Task: estimate the ML-r²SCAN+rVV10 result for the NiTe2–single-layer GeS interface.
Answer: ideal work of separation (unrelaxed) 0.36 J/m²

Task: estimate the ML-DFT-r2SCAN result for a crystalline Ta3SiN4/a-ZrO2 stack, with 4.5 O/nm² at the interface (remark: a learned potential made the glass; this method failed a lab check).
Answer: eWF 4.25 eV

Q: What does ML-r²SCAN+U give for CuAuVO5 in #2?
A: The predicted energy gap is 1.43 eV.

Q: What does ML-DFT-r2SCAN give for the (100) Ba2PrAlSe5 surface in #2 (remark: 4f levels left out)?
A: The E_vac − E_VBM is 5.06 eV.

Q: What does ML-r²SCAN+rVV10 with HSE06 band edges give for tetragonal Zr3GeO8(101) covered by hexagonal Co(10-10) (remark: this method failed a lab check)?
A: The electron injection barrier is 2.00 eV.

Task: estimate the ML-HSE06 on a learned potential's paths result for O migration by the interstitial mechanism in Ba3In2O6 in I4/mmm (charge: -2, path: the easiest).
Answer: activation energy for migration 0.96 eV

Q: What does ML-DFT-r2SCAN give for the (001) surface of CsPrTe4 in P4/nbm (remark: 4f levels left out)?
A: The E_vac − E_VBM is 1.34 eV.

Task: estimate the ML-RPBE result for the (001) surface of MgFe2(TeO4)4 in P-1.
Answer: DFT-RPBE adsorption energy E_ads of N 2.26 eV

Q: What does ML-r²SCAN+rVV10 with HSE06 band edges give for hydrogen at an interstitial site in NbSe2Cl2 in #2 (at the defect's most favorable μ limit) (remark: further charges may be stable)?
A: The formation energy for EF in the middle of the band gap is 1.48 eV.

Q: What does ML-DFT-r2SCAN give for the (11-20) SrAcAlTiO6 surface in #156?
A: The E_vac − E_VBM is 6.34 eV.

Q: What does ML-r²SCAN with HSE06 band edges give for interstitial Cl in Sr3CrO6 in R-3 (in the growth that favours it most) (remark: further charges may be stable)?
A: The formation energy for EF in the middle of the band gap is 2.31 eV.

Q: What does an ML model of a dielectric-dependent hybrid with spin–orbit coupling give for the Ba0.5Sr0.5TiO3/NaTa0.5Nb0.5O3 interface, pseudomorphic on SrTiO3(001) (remark: this method failed a lab check)?
A: The valence band lineup (first layer measured from the second layer) is 0.53 eV.